ML-r2SCAN with HSE06 band edges predicts that the GaN(000-1)/Y3Au2 interface (remark: this method failed a lab check) has an electron barrier of 0.58 eV. ML-r2SCAN with HSE06 band edges predicts that the 6H-SiC(000-1)/RhSi interface (remark: this method failed a lab check) has an electron barrier of 1.25 eV. ML-r2SCAN with HSE06 band edges predicts that ScB2 on AlGaSb2(001) (remark: this method failed a lab check) has an electron barrier of 0.44 eV. ML-r2SCAN with HSE06 band edges gives the 4H-SiC(0001)/CoIn3 interface (remark: this method failed a lab check) an electron barrier of 1.19 eV. ML-r2SCAN with HSE06 band edges gives the β-Ga2O3(100)/NbB interface (remark: this method failed a lab check) an electron barrier of 0.27 eV. ML-r2SCAN with HSE06 band edges predicts that the Ge(111)/WRh3 interface (remark: this method failed a lab check) has an electron barrier of 0.67 eV. ML-r2SCAN with HSE06 band edges gives the InAlP2(110)/ZrSi interface (remark: this method failed a lab check) an electron barrier of 0.96 eV. ML-r2SCAN with HSE06 band edges gives the GaN(000-1)/ErH2 interface (remark: this method failed a lab check; 4f levels left out) an electron barrier of 0.31 eV. ML-r2SCAN with HSE06 band edges gives the GaN(10-10)/Hf2Cu interface (remark: this method failed a lab check) an electron barrier of 0.62 eV. ML-r2SCAN with HSE06 band edges gives TiGe2 on 6H-SiC(000-1) (remark: this method failed a lab check) an electron barrier of 1.01 eV. ML-r2SCAN with HSE06 band edges predicts that the InAlAs2(001)/ZrVSi interface (remark: this method failed a lab check) has an electron barrier of 0.48 eV. ML-r2SCAN with HSE06 band edges predicts that the SiGe(001)/CoSi interface (remark: this method failed a lab check) has an electron barrier of 0.76 eV. ML-r2SCAN with HSE06 band edges predicts that the diamond(111)/PtCoO2 interface (remark: this method failed a lab check) has an electron barrier of 3.80 eV. ML-r2SCAN with HSE06 band edges predicts that the GaN(10-10)/CoAs interface (remark: this method failed a lab check) has an electron barrier of 1.00 eV. ML-r2SCAN with HSE06 band edges predicts that the H-terminated diamond(111)/K interface (remark: this method failed a lab check) has an electron barrier of 3.64 eV. ML-r2SCAN with HSE06 band edges gives TaRh3 on Ge(001) (remark: this method failed a lab check) an electron barrier of 0.59 eV.